amorphous Ti80Ge10Nb10 oxide | ML-r2SCAN with HSE06's shift (remark: a learned potential made the glass; this method failed a lab check) | estimated Tauc optical gap 4.06 eV